BaHf4N6 (space group P21/m), interstitial N
functional: ML-r²SCAN with HSE06 band edges
remark: further charges may be stable
transition level above valence band (0/-1): 1.1 eV

In2AlSb3 (space group I-4m2), Ge(Sb) defect
functional: ML-r²SCAN+rVV10 with HSE06 band edges
remark: further charges may be stable
transition level above valence band (0/-1): 0.0 eV

Sr2Mg2GeSi (space group P4mm), Mg vacancy
functional: ML-HSE
remark: further charges may be stable
transition level above valence band (0/-1): 0.0 eV

cadmium germanium phosphide (CdGeP2) (space group I-42d), P(Ge) defect
functional: ML-r²SCAN with HSE06 band edges
remark: further charges may be stable
transition level above valence band (0/-1): 1.6 eV

Tm3ScO6 (space group R-3), Sc on Tm's site
functional: ML-r²SCAN with HSE06 band edges
remark: further charges may be stable; 4f levels left out
transition level above valence band (0/-1): 5.9 eV

barium antimonate (BaSb2O6) (space group P-31m), Sn(Sb) defect
functional: ML-HSE
remark: further charges may be stable
transition level above valence band (0/-1): 1.2 eV

BaMgSn2Se6 (space group P1), K(Ba) defect
functional: ML-r²SCAN+rVV10 with HSE06 band edges
remark: further charges may be stable
transition level above valence band (0/-1): 0.4 eV

BaSi2O2N2 (space group Pbcn), C(N) defect
functional: ML-HSE
remark: further charges may be stable
transition level above valence band (0/-1): 2.2 eV

Mg2CdZnS4 (space group I-42m), N(S) defect
functional: ML-r²SCAN with HSE06 band edges
remark: further charges may be stable
transition level above valence band (0/-1): 1.1 eV

Sb2AsS2 (space group C2/m), Cl(S) defect
functional: ML-HSE
remark: further charges may be stable
transition level above valence band (0/-1): 0.7 eV

Cs3IO5 (space group Cmcm), F(O) defect
functional: ML-HSE
remark: further charges may be stable
transition level above valence band (0/-1): 2.4 eV

WMoS4 (space group P-3m1), P(S) defect
functional: ML-r²SCAN+rVV10 with HSE06 band edges
remark: further charges may be stable
transition level above valence band (0/-1): 0.1 eV

CdZnGe2P4 (space group I-4), Li(Cd) defect
functional: ML-r²SCAN with HSE06 band edges
remark: further charges may be stable
transition level above valence band (0/-1): 0.0 eV

radium oxide (RaO) (space group P63/mmc), N(O) defect
functional: ML-HSE
remark: further charges may be stable
transition level above valence band (0/-1): 2.1 eV

CaAl2O(BO3)2 (space group R32), C(O) defect
functional: ML-HSE
remark: further charges may be stable
transition level above valence band (0/-1): 4.2 eV

barium magnesium disilicate (Ba2MgSi2O7) (space group C2/c), K(Ba) defect
functional: ML-HSE
remark: further charges may be stable
transition level above valence band (0/-1): 0.7 eV

AgBiSCl2 (space group Cmcm), Ga(Bi) defect
functional: ML-r²SCAN with HSE06 band edges
remark: further charges may be stable
transition level above valence band (0/-1): 1.3 eV

Ti3ZrO8 (space group P1), Ti vacancy
functional: ML-HSE
remark: further charges may be stable
transition level above valence band (0/-1): 1.7 eV

Li3CeBi2 (space group P-3m1), Fe(Li) defect
functional: ML-HSE
remark: further charges may be stable
transition level above valence band (0/-1): 0.5 eV

K2GeOS2 (space group Cmc21), O vacancy
functional: ML-DD-RSH-CAM
remark: further charges may be stable
transition level above valence band (0/-1): 4.7 eV

C13H12O5 (space group P21), v(H) defect
functional: ML-r²SCAN with HSE06 band edges
remark: further charges may be stable
transition level above valence band (0/-1): 2.5 eV

ZrO2 (space group Pbca), Gd on Zr's site
functional: ML-r²SCAN with HSE06 band edges
remark: further charges may be stable; 4f levels left out
transition level above valence band (0/-1): 0.8 eV

CuZn2GaSe4 (space group I-42m), Ag(Zn) defect
functional: ML-HSE
remark: further charges may be stable
transition level above valence band (0/-1): 0.3 eV

Au2(Se2O5)(SeO3)2 (space group C2/c), H(i) defect
functional: ML-HSE
remark: further charges may be stable
transition level above valence band (0/-1): 2.8 eV